Rough figures, taken from calculations and perturbed at random

Compound & Case & Method & Migration barrier for 3D diffusion [eV] \\
\hline
Pt & diffusion of the Mo(Pt)-V(Pt) complex & approximate r²SCAN & 2.42 \\